Predictions of a model fitted to DFT for known or invented materials:

[ML-r²SCAN] HfSn2 (Fd-3m): maximum phonon frequency = 188 cm-1
[ML-HSE] BaMgO2 (C2/c): estimated Eg^dir = 4.98 eV
[ML-r²SCAN] Ce4Ni3P6Pd5 (I4/mmm): volume magnetization μ0M = 0.017 T
[ML-r²SCAN+rVV10 with HSE06 band edges] Bi2Te3 (R-3m), Sb on Te's site, in the growth that favours it most (remark: further charges may be stable): defect formation energy at the valence band maximum (q = +1) = 0.92 eV
[ML-r²SCAN+rVV10] Ce2InBi (Cmcm): ΔHf (incl. SOC) = -0.79 eV atom⁻¹
[ML-r²SCAN+rVV10] CsInSnBr6 (P312): mh* (ab plane) = 10.4 mₑ
[ML-r²SCAN shifted to the HSE06 gap] K3Sc3SnSe8 (Pnma): direct absorption edge (α = 10 μm⁻¹) = 2.53 eV
[ML-r²SCAN] Ti5Cr4Zn (P4/mmm): ρ_calc = 5.81 g cm⁻³
[ML-r²SCAN] Rb3Y3PuO8 (R-3m): vibrational free energy F_vib at T = 600 K = -102 meV atom⁻¹
[ML-r²SCAN] MgCaTi2O6 (Amm2), for T = 300 K: Wigner coherence term as a percentage of total κL = 8.9
[ML-r²SCAN] Co0.36Zr0.31Ta0.17Mo0.16 metallic glass (remark: a learned potential made the glass): average CN = 12.5
[ML-r²SCAN+rVV10] CrRuSb6 (C2/m): interband imaginary permittivity ε″ at 5 eV = 10.4
[ML-r²SCAN] Ti3Ta2Mn3 (Immm): elastic tensor component C66 = 53.0 GPa
[ML-r²SCAN] AlOBr (aluminum oxide bromide) (Pnma): elastic tensor component C66 = 35.0 GPa
[ML-HSE] TbHO (P4/nmm), (201) surface, from the bulk band edges (remark: 4f levels left out): electron affinity (EA) = 2.10 eV
[ML-r²SCAN] BaRhIrSi2 (I-4m2): elastic tensor component C11 = 210 GPa